Estimated by a model fitted to DFT

| Formula | Symmetry | System | Theory | Remark | Result |
|---|---|---|---|---|---|
| ferroelectric orthorhombic HfO2 | - | 1NN complex of Nb at a site normally held by Hf with C on the O sublattice | ML-HSE06 | shallow levels aren't counted | +7/+5 charge-state transition energy above the VBM 1.95 eV |
| 4H-SiC | P63mc | one F atom in place of a host C atom and one Cu atom in an interstitial position side by side | ML-estimated HSE06 | - | complex binding energy with E_F at the conduction band's bottom 2.03 eV |
| alpha-Al2O3 | R-3c | C on Al's site next to Re on Al's site | ML-predicted HSE06 | - | binding energy for E_F pinned at mid-gap 0.72 eV |